Properties predicted by machine learning for materials that may not exist (not simulated directly).

With ML-HSE, we obtain for monoclinic PbFe3(CO3)4 (C2) an electronic dielectric constant of 3.31. With ML-HSE, we obtain for trigonal calcium perchlorate (Ca(ClO4)2) (P-3) an electronic dielectric constant of 2.26. With ML-HSE, we obtain for Zr2O(CCl2) (Pccn) an electronic dielectric constant of 5.39. With ML-r²SCAN, we obtain for GaAl3Sb4 (P-43m) an electronic dielectric constant of 11.4. With ML-r2SCAN+U and HSE06, we obtain for rhombohedral Cs2CdVF6 (R-3m) an electronic dielectric constant of 2.39. Calculations on tetragonal LiAgAl2Te4 (I-4) with ML-r²SCAN yield a r2SCAN electronic dielectric constant of 6.49. With ML-r²SCAN, we obtain for rhombohedral Sc3BiO6 (R-3) an electronic dielectric constant of 4.86. With ML-r2SCANh, we obtain for Ca3SO6 (R-3) an electronic dielectric constant of 2.99. Calculations on monoclinic Ba2Ge3O8 (C2/m) with ML-r²SCAN yield an electronic dielectric constant of 3.55. Calculations on monoclinic Y(SeO3)F (P21/c) with ML-HSE yield an electronic dielectric constant of 3.22. Calculations on MgGe3O7 (P-1) with ML-r²SCAN yield an electronic dielectric constant of 3.63. With ML-r²SCAN, we obtain for Be3RuTe4 (P-43m) an electronic dielectric constant of 10.2. Calculations on orthorhombic AgFeF4 (Cmcm) with ML-r²SCAN yield an electronic dielectric constant of 3.02. With ML-r2SCAN and r2SCAN+rVV10, we obtain for Tl2CF2 (P-3m1) an electronic dielectric constant of 5.25. With ML-r²SCAN, we obtain for monoclinic CsScP2O7 (P21) an electronic dielectric constant of 2.69. With ML-HSE, we obtain for orthorhombic manganese orthoarsenate (Mn3(AsO4)2) (Pmma) an electronic dielectric constant of 3.34. Calculations on triclinic AcPaCr4As2O15 (P-1) with ML-HSE yield an electronic dielectric constant of 4.11. Calculations on monoclinic lead(IV) bromide (PbBr4) (P21/c) with ML-r²SCAN yield a r2SCAN electronic dielectric constant of 4.13. Calculations on monoclinic YLa3O9 (C2/c) with ML-r²SCAN yield a r2SCAN electronic dielectric constant of 4.05. With ML-HSE, we obtain for Sr5(PO4)3Cl (P63/m) an electronic dielectric constant of 2.73. Calculations on monoclinic Ba5Ac4Mg3B6O23 (C2/m) with ML-r2SCANh yield an electronic dielectric constant of 3.50. Calculations on monoclinic BaMo2Ta4O12 (C2) with ML-r2SCAN+U and HSE06 yield an electronic dielectric constant of 6.18. Calculations on tetragonal CuGa5Se4S4 (P-42m) with ML-r²SCAN yield a r2SCAN electronic dielectric constant of 6.90. With ML-r2SCANh, we obtain for triclinic CaZr3CdO8 (P-1) an electronic dielectric constant of 3.96. With ML-r²SCAN, we obtain for cubic GdCu3O3 (Im-3) a r2SCAN electronic dielectric constant of 6.63. With ML-HSE06, on the structure from r2SCAN, we obtain for TiPd2O6 (P42/mnm) an optical dielectric constant ε_∞ calculated with HSE06 of 9.6. With ML-r2SCAN and r2SCAN+rVV10, we obtain for monoclinic Al10ZnBi3Te20 (Pm) an electronic dielectric constant of 8.6. Calculations on RbLaGe2O6 (Imm2) with ML-r²SCAN yield a r2SCAN electronic dielectric constant of 3.19. Calculations on tetragonal Hf7GeSe16 (I4122) with ML-r²SCAN yield an electronic dielectric constant of 9.8. Calculations on LiSrP (P63/mmc) with ML-HSE yield an electronic dielectric constant of 6.82. Calculations on RbAgGa2Se4 (I-4) with ML-r2SCANh yield an electronic dielectric constant of 5.70. With ML-HSE, we obtain for CuLiP2S6 (C2) an electronic dielectric constant of 5.78.